Task: estimate the ML-r²SCAN result for Ga4AuNi5 (#123).
Answer: formation energy -0.28 eV per atom